ML estimates for known or invented materials (not calculations)

ML-r2SCAN+rVV10 gives Tl(0001)/MnP-type NiSi(111) (remark: this method failed a lab check) an interfacial work of separation of 1.47 J/m².

ML-r2SCAN+rVV10 predicts that Os(0001)/Ti-terminated 211 MAX-type Ti2SnC(0001) (remark: this method failed a lab check) has an interfacial work of separation of 5.93 J/m².

ML-r2SCAN+rVV10 gives V(110)/zircon-type ZrSiO4(100) (remark: this method failed a lab check) an interfacial work of separation of 1.87 J/m².

ML-r2SCAN+rVV10 gives Rh(111)/B-terminated aluminium diboride-type NbB2(0001) (remark: this method failed a lab check) an interfacial work of separation of 4.72 J/m².

ML-r2SCAN+rVV10 predicts that Be(0001)/CrB-type VB(111) (remark: this method failed a lab check) has an interfacial work of separation of 3.88 J/m².

ML-r2SCAN+rVV10 predicts that Fe(110) on PdSi(111) (MnP structure) (remark: this method failed a lab check) has an interfacial work of separation of 3.66 J/m².

ML-r2SCAN+rVV10 gives In(101)/Si-terminated X1 oxyorthosilicate-type La2SiO5(010) (remark: this method failed a lab check) an interfacial work of separation of 0.56 J/m².

ML-r2SCAN+rVV10 predicts that Tl(0001)/Al-terminated 211 MAX-type Ta2AlC(0001) (remark: this method failed a lab check) has an interfacial work of separation of 1.49 J/m².